Estimates, from a fitted model

# ML-estimated room-temperature thermal conductivity [W/(m K)]
Bi1 Mo1 Se4 V1 | 1.43
F5 H1 Pd2 | 2.76
Ti₀.₈₁In₀.₁₉O₁.₉₂₆ (Fm-3m, #225) | 2.81
Fe10 Sm1 Te2 | 7.6
AgAlSiS4 | 0.89
Ca₂.₉₅Fe₀.₀₅Al₂Si₃O₁₂H₀.₂₈ | 6.0
Ag3 As7 Si1 | 0.90
As4 Cs1 Nb3 O20 Sr2 | 1.88